{"formula": "Zr2Pd/AlP (001)", "xc": "ML-DFT (r2SCAN)", "interfacial energy γ [J/m²]": -0.02}
{"formula": "La2PdRh2", "sg": "Immm", "xc": "ML-DFT (r2SCAN)", "shear modulus [GPa]": 18.5}
{"formula": "Ti5TaCo4", "sg": "P4/mmm, tetragonal", "xc": "ML-DFT (r2SCAN)", "bulk elastic modulus [GPa]": 158}
{"formula": "LaAlSnGe2B2O6", "sg": "P-1, triclinic", "xc": "ML-DD-RSH-CAM", "predicted band gap [eV]": 1.89}
{"formula": "Ni2InS3", "sg": "Pc, monoclinic", "case": "(101) face", "xc": "ML-DFT (r2SCAN)", "surface energy γ [J/m²]": 0.53}
{"formula": "Bi2Sn3Se6", "sg": "R3m", "xc": "ML-r2SCAN+rVV10", "remark": "without LO-TO splitting", "top zone-centre optical mode [cm^-1]": 179}
{"formula": "Sc4RuIr", "sg": "P1", "xc": "ML-DFT (r2SCAN)", "predicted band gap [eV]": 0.00}
{"formula": "LaMgGaTe4", "sg": "I-4, tetragonal", "xc": "ML-r2SCAN+rVV10", "electron effective mass [m₀]": 0.55}